compound & space group & method & result \\
\hline
tetragonal BaLaRu$_2$SSnZr$_3$ & P4/nmm, #129 & ML-r2SCAN meta-GGA & density 6.9 g/cm³ \\
BaCu2GeAs & I4mm & ML-r2SCAN meta-GGA & interband ε2 (5 eV) 7.8 \\